Approximate values from a learned model for real and hypothetical materials:

Zn₄BaS₅ (space group P2₁3); ML-r²SCAN+rVV10; Debye temperature: 297 K
V₄W₄O₁₁ (space group Pm); ML-r²SCAN+U; Debye temperature: 465 K
GaAlAsP (space group R3m); ML-r²SCAN+rVV10; Debye temperature: 423 K
Sr4Zr9Ti3In8 (space group Imm2); ML-r2SCAN; Debye temperature: 274 K
Al₂Y₂O₂SeS (space group P2₁/c); ML-r2SCAN; Debye temperature: 367 K
Bi₂Ga₃Al₃Se₆O₆ (space group C2/m); ML-r²SCAN+rVV10; Debye temperature: 274 K
Co₂FeZn₆Mg₃ (space group Cmcm); ML-r2SCAN; Debye temperature: 357 K
LaMgTi2 (space group R-3m); ML-r2SCAN; Debye temperature: 272 K
GaAu₂La₈ (space group C2/m); ML-r2SCAN; Debye temperature: 147 K
GaSeF (space group P6̄m2); ML-r2SCAN; Debye temperature: 271 K
ScInSeO6 (space group P-31c); ML-r2SCAN; Debye temperature: 589 K
Sn₃Al₃YCaTe₁₀ (space group P1̄); ML-r²SCAN+rVV10; Debye temperature: 175 K
GaBa₃Cl₃F₆ (space group P6₃/m); ML-r2SCAN; Debye temperature: 275 K
FeAg₂SrF₆ (space group P2₁/c); ML-r2SCAN; Debye temperature: 237 K
Co₇Ta₄Si₆ (space group Im3̄m); ML-r2SCAN; Debye temperature: 527 K
Al₃PtLa₃Ge₂ (space group P6̄2m); ML-r2SCAN; Debye temperature: 256 K
MoTaSr₂O₆ (space group P2₁/c); ML-r²SCAN+U; Debye temperature: 491 K
La3Mg3IrAl2 (space group P-62m); ML-r2SCAN; Debye temperature: 243 K
Rh₂SrC₂ (space group Fddd); ML-r2SCAN; Debye temperature: 390 K
CuNi₃Sc₄ (space group R3̄m); ML-r2SCAN; Debye temperature: 383 K
ZnMgBaGe₂ (space group I4̄m2); ML-r2SCAN; Debye temperature: 311 K
VTi₂ScC₄ (space group Cmmm); ML-r2SCAN; Debye temperature: 922 K
BaAsF₇ (space group P1̄); ML-r2SCAN; Debye temperature: 249 K
NiFe₅MnTiB₇ (space group P4mm); ML-r2SCAN; Debye temperature: 803 K